Estimates for ideal, clean interfaces

crystal & method & remark & interface separation energy [J/m2] \\
\hline
P4/mbm Hf$_{3}$Ge$_{2}$(100) on top of Fm$\bar{3}$m Al(100) & surrogate r2SCAN+rVV10 & - & 2.87 \\
Cmcm YGe$_{3}$(010) on top of P$\bar{3}$m1 AgScSe$_{2}$(10$\bar{1}$2) & surrogate r2SCAN+rVV10 & this method failed a lab check: work of separation & 1.61 \\
R$\bar{3}$c Ni$_{3}$C(11$\bar{2}$3) on top of P6/mmm YSi$_{2}$(11$\bar{2}$0) & surrogate r2SCAN+rVV10 & - & 3.23 \\
Pm-3m ErMg(110) on Pnnm Zr2Se(100) & surrogate r2SCAN+rVV10 & - & 1.85 \\
P-6m2 NbN(10-11) on Fm-3m Li2Te(111) & surrogate r2SCAN+rVV10 & this method failed a lab check: work of separation & 1.56 \\
P6$_{3}$/mmc Co(0001) on top of P4$_{2}$/mnm MgSb$_{2}$O$_{6}$(001) & surrogate r2SCAN+rVV10 & this method failed a lab check: work of separation & 2.88 \\
R$\bar{3}$c Al$_{2}$O$_{3}$(01$\bar{1}$2) on top of P2$_{1}$2$_{1}$2$_{1}$ Ag$_{2}$SiO$_{3}$(010) & surrogate r2SCAN+rVV10 & - & 1.27 \\
Pca2$_{1}$ ZrO$_{2}$(100) on top of Pnma NdBO$_{3}$(101) & surrogate r2SCAN+rVV10 & - & 1.66 \\
Pm$\bar{3}$m SrTl(111) on top of R$\bar{3}$m Sr$_{3}$V$_{2}$O$_{8}$(0001) & surrogate r2SCAN+rVV10 & this method failed a lab check: work of separation & 1.46 \\
Fm-3m VN(100) on P4/nmm Ta2Se(001) & surrogate r2SCAN+rVV10 & - & 0.78 \\
Im$\bar{3}$m K(110) on top of Fm$\bar{3}$m VH$_{2}$(111) & surrogate r2SCAN+rVV10 & - & 0.73 \\
P-3m1 TiSe2(0001) on P6/mmm ThNi2(10-10) & surrogate r2SCAN+rVV10 & - & 2.07 \\
Cmcm Sr$_{2}$Ta$_{2}$O$_{7}$(010) on top of P4/nmm ThOTe(001) & surrogate r2SCAN+rVV10 & - & 0.27 \\
P6$_{3}$/mmc Be(10$\bar{1}$0) on top of P2/c ScTaO$_{4}$(11$\bar{1}$) & surrogate r2SCAN+rVV10 & this method failed a lab check: work of separation & 1.39 \\
Pm$\bar{3}$m YPd$_{3}$(100) on top of P$\bar{3}$m1 Ti$_{2}$O(01$\bar{1}$1) & surrogate r2SCAN+rVV10 & - & 3.6 \\
Pmmn TaNi3(001) on P-6m2 MoC(11-20) & surrogate r2SCAN+rVV10 & - & 4.47 \\